Machine-learning estimates for materials that may not exist (not calculations)

SrTl on an Al2O3 substrate
functional: ML-r2SCAN
remark: a learned potential made the glass; this method failed a lab check
effective work function: 3.3 eV

(11-20)-oriented RbTaGeN4 surface in R3m
functional: ML-r2SCAN
ionization potential: 4.0 eV

(0 0 1)-oriented Ba3SnO5 surface in P4/mmm
functional: ML-r²SCAN+rVV10
ionization potential: 3.0 eV

Na (110)/quartz-type SiO2 (0001) interface
functional: ML-r²SCAN+rVV10
remark: this method failed a lab check
work of separation: 0.2 J/m²

YTiSbO6 in P6_3/mmc
functional: ML-r2SCAN
shear modulus: 74 GPa

LuSi–AlGaSb2 (001) interface
functional: ML-r²SCAN with HSE06 band edges
remark: this method failed a lab check
electron barrier: 0.3 eV

hexagonal BN (0001)/HfSiO4 (100)
functional: ML-r²SCAN+rVV10
remark: this method failed a lab check
work of separation: 0.4 J/m²

Sn2UCl6 in C2/m
functional: ML-r2SCAN
predicted band gap: 0.8 eV

MgPdO3 in R-3
functional: ML-HSE06+D3
predicted band gap: 3.3 eV

AlAsP (P content 31.25%)/In0.625Al0.0625Ga0.3125As on a (001) GaAs substrate
functional: ML-HSE06+SOC
remark: this method failed a lab check
electron barrier from the first layer into the second: -0.4 eV

a-Ta0.62Ba0.19Si0.12La0.07O2.085
functional: ML-r²SCAN+rVV10
remark: a learned potential made the glass
formation energy: -3.2 eV/atom

Sm5Bi3 in P6_3/mcm
functional: ML-r²SCAN+rVV10
shear modulus: 35 GPa

a-Zn0.8P0.11Al0.09O1.21
functional: ML-r²SCAN+rVV10
remark: a learned potential made the glass
Young's modulus: 87 GPa

IrO2 (110)–monolayer MoTe2 interface
functional: ML-r²SCAN+rVV10
unrelaxed work of separation: 0.6 J/m²

TePd2Be in Fm-3m, (100) surface
functional: ML-r2SCAN
work function: 4.7 eV

In10IrS10 in Pbam
functional: ML-r²SCAN+rVV10
energy of formation: -0.6 eV per atom